ML estimates for known or invented materials

When Mn8I9O4F3 (space group Imma, no. 74) is calculated with ML-DFT (r2SCAN), the E_f is -1.4 eV per atom.
We ran ML-hybrid DFT (HSE06) on Sc2SiO7C (space group P-1, no. 2) and found that its estimated band-gap energy is 5.9 eV.
When a GaAs0.3125Sb0.6875/In0.1875Al0.8125As heterostructure on InP(001) is calculated with ML-HSE06 with spin–orbit coupling (remark: this method failed a lab check), the electron barrier from GaAs0.3125Sb0.6875 into In0.1875Al0.8125As is 0.1 eV.
When Sc6Te2As3Se4 (space group P2_1/m, no. 11) is calculated with ML-DFT (r2SCAN), the intrinsic resistivity at 300 K is 39 μΩ·cm.
We ran ML-DFT (r2SCAN) on a Pd3W gate electrode on a-SiO2 (remark: a learned potential made the glass) and found that its work per unit area to separate the interface without relaxation is 0.3 J/m2.
We ran ML-r2SCAN+rVV10 on SrTiO3(100) with a ZnIn2Te4(100) overlayer (remark: this method failed a lab check) and found that its W_sep is 0.2 J/m2.
When monolayer ZrS3 on Pt(100) is calculated with ML-r2SCAN+rVV10 with HSE06 band edges (remark: this method failed a lab check), the Schottky barrier height for electrons is 0.4 eV.
We ran ML-DD-RSH-CAM on substitutional C on the P site in Ca3Ge2P4 (space group P2_1/c, no. 14) (remark: further charges may be stable) and found that its (0/+1) charge transition level above the VBM is 0.0 eV.
We ran ML-r2SCAN+rVV10 on NaMgF3(101) with a Ca(111) overlayer (remark: this method failed a lab check) and found that its W_sep is 0.7 J/m2.
When amorphous Si0.53Sr0.32La0.08Mg0.07O1.57 is calculated with ML-DFT (r2SCAN) (remark: a learned potential made the glass), the estimated energy gap including band tails is 4.4 eV.
We ran ML-HSE06 with spin–orbit coupling on an InAs/AlAs0.1875P0.8125 heterostructure on GaAs(001) (remark: this method failed a lab check) and found that its electron barrier from InAs into AlAs0.1875P0.8125 is 0.4 eV.
When CaBaGeO4 (space group P2_1/m, no. 11) is calculated with ML-DFT (r2SCAN), the shear modulus of elasticity is 22 GPa.
We ran ML-r2SCAN with HSE06 band edges on interstitial Na in NbNa3O4 (space group Pmn2_1, no. 31) (in the growth that favours it most) (remark: further charges may be stable) and found that its midgap formation energy is -0.7 eV.
When ZnTi(BO3)2 (space group R-3) is calculated with ML-DFT (r2SCAN), the hole effective mass mp* is 1.8 m_e.
We ran ML-r2SCAN+U on Bi4Cu3Ta6O24 (space group P2_1/m, no. 11) and found that its shear modulus of elasticity is 73 GPa.
We ran ML-DFT (r2SCAN) on Cr5Sr5O14 (space group R-3m, no. 166) and found that its shear modulus of elasticity is 70 GPa.